# Output of a DFT surrogate for real and hypothetical materials

Compound & Theory & Ideal work of separation (unrelaxed) [J/m^2] \\
\hline
single-layer antimonene in contact with Ti (10-10) & ML-r2SCAN+rVV10 & 5.03 \\
monolayer GeS on HfTe2 & ML-r2SCAN+rVV10 & 0.27 \\
single-layer BiOBr in contact with IrO2 (110) & ML-r2SCAN+rVV10 & 0.74 \\
single-layer HfSe2 in contact with ZrSiS & ML-r2SCAN+rVV10 & 0.27 \\
single-layer GaTe in contact with Cd (10-10) & ML-r2SCAN+rVV10 & 0.32 \\
single-layer MoTe2 in contact with PtTe & ML-r2SCAN+rVV10 & 0.35 \\
single-layer ZrS2 in contact with TiSe2 & ML-r2SCAN+rVV10 & 0.26 \\
single-layer TiS3 in contact with Rh (100) & ML-r2SCAN+rVV10 & 3.23 \\